Estimates, from a fitted model

ML-estimated Debye temperature [K]
Zr₂Ni₀.₈₉Fe₀.₁₁, 227
chlorine monofluoride, 167
Nb₄Ga₂₀Ge, 318
CeNi₂P₂, 376
CaMn₂NdO₆, 521
nickel rhodite, 367
NbAlPt2 [Fm-3m], 198
Lu₀.₀₂Gd₀.₉₈, 179